Properties predicted by machine learning for real and hypothetical materials:

Crystal & Symmetry & Method & m*$_{h}$,∥c [m₀] \\
\hline
Sm2MoSO5 & Cmcm & ML-DFT (r2SCAN) & 0.9 \\